Crystal, Method, Remark, Conduction band discontinuity (barrier for electrons) [eV]
a-Zn0.7Ta0.3O1.45/ML WSe2 heterojunction, ML-r2SCAN with hybrid band edges, a learned potential made the glass; this method failed a lab check, 0.67